# Neural-network predictions for real and hypothetical materials

| crystal | symmetry | case | theory | result |
|---|---|---|---|---|
| VIrSe4 | Pmn21 | - | ML-r2SCAN+rVV10 | cohesive energy per atom with spin-orbit coupling (SOC) 4.33 eV/atom |
| Sc₂Au₉Pt | P4/mmm | - | ML-r2SCAN | DFT+SOC formation energy -0.45 eV/atom |
| PaGa10Ni2Ge | Pc | - | ML-r2SCAN | real dielectric function ε1(633 nm) -9.2 |
| TbRh₃Be₂ | P6/mmm | - | ML-r2SCAN | density 9.6 g/cc |
| Sr₂Ag₄InSb₃ | P-4m2 | - | ML-r2SCAN+rVV10 | hyperbolic bandwidth 0.144 eV |
| CdIn₆SnP₈ | P3 | - | ML-HSE06 | electronic polarisability 72 Å³ per formula unit |
| LaH₂(111) [Fm-3m]/HfO₂(010) [Pbca] | - | - | ML-r2SCAN+rVV10 | dipole-induced potential shift at the interface -1.36 eV |
| Sr₂GeO(AsO₄)₂ | Cc | - | ML-r2SCAN | cohesive energy Ec 4.95 eV/atom |
| CoHPO3·H2O | Pmn21 | - | ML-r2SCAN+U | transverse speed of sound 3.05 km s⁻¹ |
| Hf₂(CN₂)N₂ | P-3m1 | at 300 K | ML-r2SCAN | median vg of heat-carrying phonons 2.75 km s⁻¹ |
| TbAu₂C₂ | Im-3m | - | ML-r2SCAN | energy of the lowest plasmon mode 11.4 eV |
| Sc₂Mn₃Pd | P6₃/mmc | - | ML-r2SCAN | density 5.98 g/cc |
| La₂AgCuP₂ | P-6m2 | - | ML-r2SCAN | solar absorptance αs (opaque) 57.2 % |
| Sc₃CuAg₂ | P4/mmm | - | ML-r2SCAN | ρ × λ (best axis) 9.9 ×10⁻¹⁶ Ω m² |
| BaSrCuBi | F-43m | at 300 K | ML-r2SCAN+rVV10 | phonon frequency at which cumulative κ_lat reaches 50% of the total 37.6 cm^-1 |
| NiZn₂F₆ | P-31m | at 300 K | ML-r2SCAN | isochoric volumetric heat capacity 3.16 MJ/(m³ K) |